Estimated by a model fitted to DFT

tetragonal CuInSe₂(110)/half-Heusler LiAlSi(110) junction | ML-estimated r²SCAN+rVV10 | ideal work of separation 1.5 J/m²
TiO₂(100) (P4₂/mnm)/cubic NaBr(100) junction | ML-estimated r²SCAN+rVV10 | ideal work of separation 0.2 J/m²
trigonal Ta₂C(011̄1)/orthorhombic Cu₃Sn(001) junction | ML-estimated r²SCAN+rVV10 | ideal work of separation 2.8 J/m²
Im-3m Fe(111) on I-42d CaGeN2(110) | ML-estimated r²SCAN+rVV10 (remark: this method failed a lab check: work of separation) | ideal work of separation 2.5 J/m²
I4/mmm Gd2BiO2(101) on R-3m Sr2NI(0001) | ML-estimated r²SCAN+rVV10 (remark: this method failed a lab check: work of separation) | ideal work of separation 0.8 J/m²
cubic V₃Si(100)/trirutile MgTa₂O₆(100) junction | ML-estimated r²SCAN+rVV10 (remark: this method failed a lab check: work of separation) | ideal work of separation 2.2 J/m²
Im-3m Ta(110) on Pbcn Mo2C(101) | ML-estimated r²SCAN+rVV10 | ideal work of separation 5 J/m²
α-Ti₃AlC₂(0001)/cubic CdTe(110) junction | ML-estimated r²SCAN+rVV10 (remark: this method failed a lab check: work of separation) | ideal work of separation 2.2 J/m²
cubic Laves phase ScNi₂(110)/B2 PrMg(110) junction | ML-estimated r²SCAN+rVV10 | ideal work of separation 3 J/m²
α-CdP₂(110)/antifluorite Na₂Te(110) junction | ML-estimated r²SCAN+rVV10 | ideal work of separation 0.7 J/m²
RhSi(110)/Y(0001) interface | ML-estimated r²SCAN+rVV10 (remark: this method has passed no lab check, and failed one on pairs that react) | ideal work of separation 3.5 J/m²
P63/mmc Be(10-11) on Pnma Cr3C2(001) | ML-estimated r²SCAN+rVV10 | ideal work of separation 4.1 J/m²
Pnnm NiSb2(101) on P63/mmc Co(0001) | ML-estimated r²SCAN+rVV10 | ideal work of separation 2.2 J/m²
tetragonal PaAs₂(001)/cubic SrPd₂(110) junction | ML-estimated r²SCAN+rVV10 | ideal work of separation 2.1 J/m²
Pd₂Si(0001)/Nb(110) interface | ML-estimated r²SCAN+rVV10 (remark: this method has passed no lab check, and failed one on pairs that react) | ideal work of separation 3.8 J/m²
cubic LaRu₂(110)/orthorhombic Cu₂SnTe₃(010) junction | ML-estimated r²SCAN+rVV10 | ideal work of separation 1.8 J/m²
hexagonal MoS₂(0001)/rhombohedral YI₃(0001) junction | ML-estimated r²SCAN+rVV10 | ideal work of separation 0.2 J/m²
R-3m Y2C(10-14) on P63/mmc Co(0001) | ML-estimated r²SCAN+rVV10 | ideal work of separation 2.8 J/m²
monoclinic CuAl(112̄)/tetragonal SrHCl(001) junction | ML-estimated r²SCAN+rVV10 (remark: this method failed a lab check: work of separation) | ideal work of separation 0.4 J/m²
Fd-3m LuIr2(100) on P-43m Cu3VS4(100) | ML-estimated r²SCAN+rVV10 (remark: this method failed a lab check: work of separation) | ideal work of separation 2.2 J/m²
fcc Au(111)/orthorhombic OsP₂(010) junction | ML-estimated r²SCAN+rVV10 (remark: this method failed a lab check: work of separation) | ideal work of separation 2.2 J/m²
anti-ThCr2Si2-type Gd₂BiO₂(101)/cubic HoTl(110) junction | ML-estimated r²SCAN+rVV10 | ideal work of separation 1.6 J/m²
Pm-3m CuAu3(110) on Fd-3m LuRh2(100) | ML-estimated r²SCAN+rVV10 | ideal work of separation 3.7 J/m²
Pm-3m YMg(111) on Im-3m Ta(100) | ML-estimated r²SCAN+rVV10 | ideal work of separation 2.6 J/m²
orthorhombic PtGe₂(010)/hexagonal Hf₂S(101̄2) junction | ML-estimated r²SCAN+rVV10 | ideal work of separation 3.1 J/m²
Fm-3m DyH2(111) on P4/mbm Ta3B2(100) | ML-estimated r²SCAN+rVV10 | ideal work of separation 2.7 J/m²
Fm-3m Pd(111) on P-6m2 TaN(10-10) | ML-estimated r²SCAN+rVV10 | ideal work of separation 2.7 J/m²
orthorhombic BaAg₂(121)/hexagonal NiSb(101̄1) junction | ML-estimated r²SCAN+rVV10 | ideal work of separation 1.7 J/m²
anti-ThCr2Si2-type Gd₂BiO₂(103)/monoclinic CoGe(001) junction | ML-estimated r²SCAN+rVV10 | ideal work of separation 1.9 J/m²
C2/m AlNbO4(001) on Fm-3m GeTe(111) | ML-estimated r²SCAN+rVV10 | ideal work of separation 0.3 J/m²
I4/mcm Ta2Ni(110) on Fm-3m Co2MnSn(100) | ML-estimated r²SCAN+rVV10 | ideal work of separation 5.2 J/m²
hexagonal Sr(0001)/cubic Cs₂SnCl₆(111) junction | ML-estimated r²SCAN+rVV10 (remark: this method failed a lab check: work of separation) | ideal work of separation 2.2 J/m²